Machine-learning estimates, not calculations

ML-estimated HSE06 hybrid DFT predicts that a Fe substitutional on Al complexed with O in an interstitial position (Fe(Al)–O(i)) in aluminium nitride (AlN) has a binding energy of the complex (Fe(Al)′ + O(i)′′ → (Fe(Al)–O(i))′′′, positive means attraction) of -0.59 eV.
ML-predicted HSE06 hybrid DFT gives an As substitutional on O complexed with a Ti substitutional on Ge (As(O)–Ti(Ge)) in alpha-quartz germanium(IV) oxide (P3121, #152) a binding energy of the complex (As(O)•• + Ti(Ge)× → (As(O)–Ti(Ge))••, positive means attraction) of 0.85 eV.
ML-HSE06 hybrid DFT predicts that a N substitutional on O complexed with Cu in an interstitial position (N(O)–Cu(i)) in polar orthorhombic hafnium(IV) oxide (Pca21, #29) has a binding energy of the complex (N(O)′ + Cu(i)′′ → (N(O)–Cu(i))′′′, positive means attraction) of 0.24 eV.
estimated HSE06 hybrid DFT predicts that an Ag substitutional on La complexed with a missing O atom (Ag(La)–V(O)) in A-lanthanum sesquioxide has a binding energy of the complex (Ag(La)′′ + V(O)′′ → (Ag(La)–V(O))′′′′, positive means attraction) of 0.4 eV.
ML-HSE06 hybrid DFT gives a substitutional Ag atom complexed with a substitutional In atom (Ag(Ge)–In(Ge)) in germanium (Ge) a binding energy of the complex (neutral defects, positive means attraction) of 0.79 eV.
ML-predicted HSE06 hybrid DFT gives a Ba substitutional on Mg complexed with a N substitutional on O (Ba(Mg)–N(O)) in magnesium monoxide (MgO) a binding energy of the complex (Ba(Mg)× + N(O)× → (Ba(Mg)–N(O))×, positive means attraction) of 0.32 eV.
ML-predicted HSE06 hybrid DFT gives a B substitutional on Zr complexed with an Y substitutional on Zr (B(Zr)–Y(Zr)) in monoclinic zirconium(IV) oxide a binding energy of the complex (B(Zr)′ + Y(Zr)′ → (B(Zr)–Y(Zr))′′, positive means attraction) of 0.26 eV.
ML-predicted HSE06 hybrid DFT predicts that a Ca substitutional on Ga complexed with a W substitutional on Ga (Ca(Ga)–W(Ga)) in gallium mononitride (GaN) has a binding energy of the complex (Ca(Ga)′ + W(Ga)•• → (Ca(Ga)–W(Ga))•, positive means attraction) of 1.15 eV.